Machine-learning estimates, not calculations

Formula, Space group, Case, Theory, Hopping barrier for long-range diffusion [eV]
SiC, P63mc, "migration of interstitial tungsten, 4H, charge +2", ML-r2SCAN, 2.33